ML-DFT (r2SCAN) predicts that melt-quenched amorphous SiGeBO$_{x}$ (Si:Ge:B = 72:15:13) (remark: a learned potential made the glass) has a static k value of 4.0.